Estimates for ideal, clean interfaces

film of C15 LuIr2 (110) on L10 NbIr (101); surrogate r²SCAN+rVV10; work of separation: 4.32 J/m2
Im-3m Ir3Ge7(100) on Fm-3m SrS(100); surrogate r²SCAN+rVV10 (remark: this method failed a lab check: work of separation); work of separation: 0.9 J/m2
Fm-3m ErSb(100) on Fm-3m KH(100); surrogate r²SCAN+rVV10 (remark: this method failed a lab check: work of separation); work of separation: 0.48 J/m2
film of cubic ScPt (110) on monoclinic NdSe2 (100); surrogate r²SCAN+rVV10 (remark: this method failed a lab check: work of separation); work of separation: 1.37 J/m2
film of rock-salt TbTe (100) on tetragonal HfSiS (001); surrogate r²SCAN+rVV10; work of separation: 0.64 J/m2
film of fcc Pt (100) on hexagonal K3As (0001); surrogate r²SCAN+rVV10 (remark: this method failed a lab check: work of separation); work of separation: 1.26 J/m2
film of cubic TbHg (111) on fluorite-type PtIn2 (111); surrogate r²SCAN+rVV10; work of separation: 2.15 J/m2
film of hcp Os (0001) on hexagonal Zr (10-10); surrogate r²SCAN+rVV10; work of separation: 5.19 J/m2
R-3m Sb(0001) on Cmc21 BaZnF4(110); surrogate r²SCAN+rVV10 (remark: this method failed a lab check: work of separation); work of separation: 0.3 J/m2
film of C15 NdMg2 (110) on rhombohedral NaInSe2 (10-14); surrogate r²SCAN+rVV10 (remark: this method failed a lab check: work of separation); work of separation: 1.6 J/m2
film of orthorhombic Y4C5 (100) on trigonal MgI2 (0001); surrogate r²SCAN+rVV10 (remark: this method failed a lab check: work of separation); work of separation: 0.39 J/m2
film of marcasite-type CuSe2 (010) on monoclinic BiSe2 (100); surrogate r²SCAN+rVV10 (remark: this method failed a lab check: work of separation); work of separation: 0.38 J/m2